Estimates for ideal, clean interfaces

CrO2(101)/V(110) interface
functional: ML-predicted r2SCAN+rVV10
ideal work of separation: 4.75 J/m^2

BeTe(111)B/Mg2Sn(111) interface
functional: ML-predicted r2SCAN+rVV10
ideal work of separation: 0.83 J/m^2

LaRh2(100)/Cu2CdSiTe4(001) interface
functional: ML-predicted r2SCAN+rVV10
remark: this method failed a lab check: work of separation
ideal work of separation: 1.72 J/m^2

NbFeSb(110)/Lu2Sn2O7(110) interface
functional: ML-predicted r2SCAN+rVV10
ideal work of separation: 1.5 J/m^2

Pm-3m CoAl(110) on Fm-3m PbF2(110)
functional: ML-predicted r2SCAN+rVV10
remark: this method failed a lab check: work of separation
ideal work of separation: 1.24 J/m^2

Pnma SrRuO3(010) on I4/m Zr5Te4(110)
functional: ML-predicted r2SCAN+rVV10
ideal work of separation: 2.28 J/m^2

WC(11-20)/Ni3Sn4(100) interface
functional: ML-predicted r2SCAN+rVV10
ideal work of separation: 4.33 J/m^2

Pbam PbZrO3(100) on Fddd Sc2Te3(001)
functional: ML-predicted r2SCAN+rVV10
ideal work of separation: 0.67 J/m^2

P63mc AlN(0001)B on P-3m1 PtS2(0001)
functional: ML-predicted r2SCAN+rVV10
ideal work of separation: 0.9 J/m^2

V3S(110)/PrHg(110) interface
functional: ML-predicted r2SCAN+rVV10
ideal work of separation: 2.09 J/m^2

C2/m Pt3Si(11-1) on Fm-3m LiF(100)
functional: ML-predicted r2SCAN+rVV10
remark: this method failed a lab check: work of separation
ideal work of separation: 0.39 J/m^2

Mo(100)/BaWO4(001) interface
functional: ML-predicted r2SCAN+rVV10
remark: this method failed a lab check: work of separation
ideal work of separation: 1.59 J/m^2

Ta5N6(0001)/ZrB2(10-11) interface
functional: ML-predicted r2SCAN+rVV10
ideal work of separation: 3.14 J/m^2

ThN(100)/ZrN(100) interface
functional: ML-predicted r2SCAN+rVV10
ideal work of separation: 1.45 J/m^2

Sr(111)/LaPO4(010) interface
functional: ML-predicted r2SCAN+rVV10
remark: this method failed a lab check: a work of adhesion's change between two substrates
ideal work of separation: 0.59 J/m^2

Cu3Ge(100)/Nb2GaC(0001) interface
functional: ML-predicted r2SCAN+rVV10
ideal work of separation: 4.2 J/m^2

GdSb(100)/RbH(100) interface
functional: ML-predicted r2SCAN+rVV10
remark: this method failed a lab check: work of separation
ideal work of separation: 0.54 J/m^2

F-43m ZnTe(110) on I41/amd Mg2NF(001)
functional: ML-predicted r2SCAN+rVV10
ideal work of separation: 0.48 J/m^2

Ti5Al2C3(0001)/Ir4Si5(001) interface
functional: ML-predicted r2SCAN+rVV10
ideal work of separation: 4.55 J/m^2

C2/m CoGe(100) on P4/mbm YB4(001)
functional: ML-predicted r2SCAN+rVV10
ideal work of separation: 2.84 J/m^2

CuAlTe2(110)/WSe2(0001) interface
functional: ML-predicted r2SCAN+rVV10
ideal work of separation: 0.21 J/m^2

Ce(001)/VC(110) interface
functional: ML-predicted r2SCAN+rVV10
remark: this method has passed no lab check, and failed one on pairs that react
ideal work of separation: 4.47 J/m^2

Be2C(111)/LiO(0001) interface
functional: ML-predicted r2SCAN+rVV10
ideal work of separation: 3.05 J/m^2

CrO2(101)/Mo2N(100) interface
functional: ML-predicted r2SCAN+rVV10
ideal work of separation: 2.78 J/m^2

CoAsS(100)/NaH(100) interface
functional: ML-predicted r2SCAN+rVV10
ideal work of separation: 0.4 J/m^2

BAs(111)B/hexagonal MoS2(0001) interface
functional: ML-predicted r2SCAN+rVV10
ideal work of separation: 0.31 J/m^2

Co2B(101)/RuB2(110) interface
functional: ML-predicted r2SCAN+rVV10
ideal work of separation: 4.16 J/m^2

Ni(100)/ZnF2(100) interface
functional: ML-predicted r2SCAN+rVV10
remark: this method failed a lab check: work of separation
ideal work of separation: 1.02 J/m^2

Hf(0001) on Ta2O5(100) (B-type pentoxide structure)
functional: ML-predicted r2SCAN+rVV10
remark: this method failed a lab check: a work of adhesion's change between two substrates
ideal work of separation: 2.95 J/m^2

Sr(111)/Sr-terminated SrVO3(001) interface
functional: ML-predicted r2SCAN+rVV10
remark: this method has passed no lab check, and failed one on pairs that react
ideal work of separation: 0.84 J/m^2

W2C(101)/As2Te3(001) interface
functional: ML-predicted r2SCAN+rVV10
remark: this method failed a lab check: work of separation
ideal work of separation: 2.71 J/m^2

PdAs2(110)/Cs2PtCl6(110) interface
functional: ML-predicted r2SCAN+rVV10
remark: this method failed a lab check: work of separation
ideal work of separation: 0.32 J/m^2